compound & symmetry & system & functional & remark & result \\
\hline
KNdS$_2$ & R$\bar{3}$m & substitutional zirconium impurity at the neodymium site (Zr$_{Nd}$), in the growth that favours it most & ML-r²SCAN+rVV10 with HSE06 band edges & further charges may be stable & formation energy with the Fermi level at midgap -0.67 eV \\
amorphous lanthanum silicon oxynitride (Si/(La+Si) = 0.38, N/(N+O) = 0.4) & - & - & ML-r²SCAN & a learned potential made the glass & E$_{form}$ -2.59 eV atom⁻¹ \\
ZrAs/Ge (100) interface & - & - & ML-r²SCAN & - & interface energy E$_{int}$ 0.93 J/m^2 \\
MgCrO$_4$(11$\bar{1}$) surface & P2/c & - & ML-r²SCAN & - & E$_{surf}$ 0.56 J/m^2 \\